Rough figures, taken from calculations and perturbed at random.

This section concerns the Zn-for-Al or Zn-for-Ga substitution at the heterointerface of Al0.25Ga0.75As on (001)-oriented GaAs (impurity sheet density 1.56×10¹⁴ cm⁻²), whose solute energy within Al0.25Ga0.75As referenced to that within GaAs in approximate HSE06 hybrid DFT is about -0.02 eV.
What does approximate r2SCAN meta-GGA give for the solute energy within Al0.25Ga0.75As referenced to that within GaAs of Be in place of Al or Ga at the interface of Al0.25Ga0.75As on GaAs(001) (1.56×10¹⁴ per cm²)? about 0.08 eV.
Modelling the Zn-for-Al or Zn-for-Ga substitution at the heterointerface of Al0.25Ga0.75As on (001)-oriented GaAs (impurity sheet density 1.56×10¹⁴ cm⁻²) with approximate r2SCAN meta-GGA, one finds that the solute energy within Al0.25Ga0.75As referenced to that within GaAs is 0.05 eV.
Method: approximate r2SCAN meta-GGA; property: solute energy within In0.5Al0.5As referenced to that within In0.5Ga0.5As; structure: the In0.5Al0.5As/In0.5Ga0.5As(001) heterostructure with an interfacial As atom replaced by C (impurity sheet density 1.44×10¹⁴ cm⁻²); value: -0.11 eV.
According to approximate HSE06 hybrid DFT, the partition energy ΔE (in Si − in Si0.75Ge0.25) for S substituting for Ge or Si at the Si/Si0.75Ge0.25(001) interface (impurity sheet density 1.66×10¹⁴ cm⁻²) (remark: the alloy is an ordered stand-in) equals 0.0 eV.
Going by approximate r2SCAN meta-GGA, the partition energy ΔE (in Si − in Si0.75Ge0.25) for Sn in place of Ge or Si at the interface of Si on Si0.75Ge0.25(001) (1.66×10¹⁴ per cm²) (remark: the alloy is an ordered stand-in) should be about 0.10 eV.
According to approximate r2SCAN meta-GGA, the partition energy ΔE_part (in Ge relative to in Si) for substitutional N on Ge or Si sites at the Ge/Si(111) interface (impurity sheet density 1.95×10¹⁴ cm⁻²) (remark: another sort of site lies lower) equals 0.46 eV.
Evaluating the impurity energy in bulk Si0.5Ge0.5 relative to bulk silicon for an interstitial chlorine impurity at the film-substrate interface of Si0.5Ge0.5 on Si(110) (impurity sheet density 1.19×10¹⁴ cm⁻²) (remark: the alloy is an ordered stand-in) with approximate HSE06 hybrid DFT gives -0.2 eV.
Note that the approximate HSE06 hybrid DFT partition energy ΔE (in Ge − in Si0.25Ge0.75) for substitutional C on Ge or Si sites at the Ge/Si0.25Ge0.75(001) interface (impurity sheet density 1.59×10¹⁴ cm⁻²) (remark: the alloy is an ordered stand-in) is 0.2 eV.
The short answer is that the approximate r2SCAN meta-GGA impurity energy in bulk Si0.5Ge0.5 relative to bulk silicon for substitutional Zn on Ge or Si sites at the Si0.5Ge0.5/Si(001) interface (impurity sheet density 1.69×10¹⁴ cm⁻²) (remark: the alloy is an ordered stand-in) is about -0.72 eV.
With exchange and correlation described by approximate r2SCAN meta-GGA, the partition energy ΔE_part (in Ge relative to in Si) for Te in place of Ge or Si at the interface of Ge on Si(001) (1.69×10¹⁴ per cm²) is about 0.15 eV.
Property: solute energy within Al0.25Ga0.75As referenced to that within GaAs; system: the Mg-for-Al or Mg-for-Ga substitution at the heterointerface of Al0.25Ga0.75As on (001)-oriented GaAs (impurity sheet density 1.56×10¹⁴ cm⁻²); approximate r2SCAN meta-GGA value: 0.06 eV.
For reference, the approximate r2SCAN meta-GGA impurity energy in bulk Si0.5Ge0.5 relative to bulk silicon for substitutional N on Ge or Si sites at the Si0.5Ge0.5/Si(110) interface (impurity sheet density 1.19×10¹⁴ cm⁻²) (remark: another sort of site lies lower; the alloy is an ordered stand-in) is about -0.01 eV.
For the solute energy within AlN referenced to that within GaN for the AlN/GaN(0001) heterostructure with an interfacial N atom replaced by O (impurity sheet density 2.85×10¹⁴ cm⁻²), the approximate HSE06 hybrid DFT value is about 0.56 eV.
Approximate r2SCAN meta-GGA | substitutional B on Ge or Si sites at the Si0.5Ge0.5/Si(001) interface (impurity sheet density 1.69×10¹⁴ cm⁻²) (remark: the alloy is an ordered stand-in) | impurity energy in bulk Si0.5Ge0.5 relative to bulk silicon | about -0.1 eV
